These calculated values have been blurred a little, so none is exact

formula	system	method	remark	result
hexagonal BN	single N atom replacing B with an interstitial H atom as its nearest neighbour	approximate HSE06	the host may rearrange around N_B–H_i(-1)	binding energy (positive if they attract) (N_B(0) + H_i(-1) → N_B–H_i(-1)) 1.07 eV
In0.5Ga0.5As, with In and Ga in alternate (001) planes (the real alloy is mostly random)	Be on Ga's site next to Be on Ga's site	approximate HSE06	Be_Ga–Be_Ga(-2) can rearrange into a lower defect	energy gain upon Be_Ga(-1) + Be_Ga(-1) → Be_Ga–Be_Ga(-2) -0.26 eV